Approximate values from a learned model for possibly hypothetical materials:

We ran ML-DFT-r2SCAN on C26H32N2O2 [P1] and found that its static k value is 3.70.

When cubic CdAl₂O₄ (cadmium aluminate) [Fd3̄m] is calculated with ML-r²SCAN0, the static k value is 9.0.

We ran ML-r²SCAN and r²SCAN+rVV10 on monoclinic Ag₂Cr₂SbS₆ [C2/m] and found that its static k value is 11.1.

We ran ML-DFT-r2SCAN on tetragonal Mg₃Ga₈Al₂Sn₃P₁₆ [P4̄2c] and found that its static k value is 11.1.

When orthorhombic RbLi₂P [Pmmn] is calculated with ML-HSE06+D3, the static k value is 10.0.

We ran ML-DFT-r2SCAN on monoclinic LaTa₃O₉ [C2] and found that its static k value is 75.

We ran ML-r²SCAN and r²SCAN+rVV10 on triclinic Cs₂KRbTl₂S₃ [P1̄] and found that its static k value is 9.9.

When SbAsO5 [P-1] is calculated with ML-r²SCAN+rVV10, the static k value is 8.4.

We ran ML-DFT-r2SCAN on tetragonal LiNdO₂ [I4₁/amd] and found that its static k value is 22.8.

We ran ML-r²SCAN+U, with HSE06's ε∞ on tetragonal BeV₂O₄ [I4₁/a] and found that its static k value is 11.1.

When triclinic CsNaFeSi₄O₁₀ [P1̄] is calculated with ML-r²SCAN+U and HSE06, the static k value is 6.22.

We ran ML-r²SCAN+U and HSE06 on tetragonal Ge₂MoO₆ [P4₂/mnm] and found that its static k value is 17.9.

We ran ML-r²SCAN and HSE06 on trigonal Gd₂₁Y₂TmO₃₆ [P3m1] and found that its static k value is 14.3.

We ran ML-DFT-r2SCAN on triclinic NaYGe₂O₆ [P1̄] and found that its static k value is 9.4.

We ran ML-DFT-r2SCAN on rhombohedral K₂NaGaF₆ [R3̄m] and found that its static k value is 7.0.

We ran ML-DFT-r2SCAN on ZnThO3 [R-3c] and found that its static k value is 38.4.

When monoclinic ScIn₂GaTe₃S₃ [P2₁] is calculated with ML-r²SCAN+rVV10, the static k value is 11.1.

When rhombohedral Na₄HgAs₂ [R3̄m] is calculated with ML-r²SCAN and r²SCAN+rVV10, the static k value is 8.9.

We ran ML-DFT-r2SCAN on Ba26YO26N [Fm-3m] and found that its static k value is 59.3.

When monoclinic K₃Na₃Gd₃Sc₂AsS₁₂ [Cc] is calculated with ML-DFT-r2SCAN, the static k value is 14.7.

When triclinic Ag₁₆B₁₅NO₃₂ [P1] is calculated with ML-DFT-r2SCAN, the static k value is 8.5.

We ran ML-DFT-PBEsol on tetragonal Ca₂CuAlO₄ [P4/mmm] and found that its static k value is 14.7.

When SrPrTiTaO4N2 [Pc] is calculated with ML-DFT-HSE06, the static k value is 74.

When orthorhombic Na₂Cd₃F₈ [Fdd2] is calculated with ML-DFT-r2SCAN, the static k value is 7.0.

We ran ML-DFT-r2SCAN on tetragonal AcYCu₂O₂Se₂ [P4mm] and found that its static k value is 20.4.

When orthorhombic Na₄Li₆Hf₅O₁₅ [Cmmm] is calculated with ML-DFT-r2SCAN, the static k value is 16.0.

We ran ML-DFT-r2SCAN on Zn5Ag5Sb3As2S15 [P21/c] and found that its static k value is 12.1.

When orthorhombic K₃TcO₄ [Pmn2₁] is calculated with ML-r²SCANh, the static k value is 7.0.

We ran ML-HSEsol on tetragonal Au₂AlBS₄ [I4̄] and found that its static k value is 10.6.

We ran ML-r²SCAN and r²SCAN+rVV10 on cubic Ca₃AsBr₃ [Pm3̄m] and found that its static k value is 9.7.

We ran ML-r²SCAN+U and HSE06 on triclinic LaY₃CuNiO₈ [P1̄] and found that its static k value is 20.0.

We ran ML-HSEsol on tetragonal Li₂TeBr₂Cl₄ [I4/m] and found that its static k value is 12.4.